## Cs₂HgCd₂Te₃S in P1
ML-r2SCAN results
largest longitudinal e: 0.21 C/m²

## Rh₃As₇O₁₄ in Cc
ML-r2SCAN+U and HSE06 results
largest longitudinal e: 0.69 C/m²

## CuHfSi₂O₇ in C2
ML-r2SCAN results
largest longitudinal e: 0.83 C/m²

## SrBa₃Mn₂O₈ in P4mm
ML-r2SCAN+U and HSE06 results
largest longitudinal e: 0.46 C/m²

## KGa₅Se₄S₄ in P-42m
ML-r2SCAN results
largest longitudinal e: 0.11 C/m²

## Zn₃Se₂S in Cc
ML-r2SCAN+rVV10 and r2SCAN results
largest longitudinal e: 0.05 C/m²

## Na₂MnZnB₂Se₆ in P-6
ML-r2SCAN+U and HSE06 results
largest longitudinal e: 0.20 C/m²

## PrAl₃(NO₃)₄ in R32
ML-r2SCAN+U and HSE06 results
largest longitudinal e: 0.48 C/m²

## SrMg3Mn2O8 in P4mm
ML-r2SCAN+U and HSE06 results
largest longitudinal e: 0.64 C/m²

## Li4Be3(PO4)3Cl in P-43n
ML-r2SCAN results
largest longitudinal e: 0.11 C/m²

## CsScSiO4 in Pna21
ML-r2SCAN results
largest longitudinal e: 0.50 C/m²

## SrGeOSe₂ in P2₁2₁2₁
ML-r2SCAN results
largest longitudinal e: 0.11 C/m²